Y3As2Se (P-3m1) / ML-r2SCAN / bulk modulus 82 GPa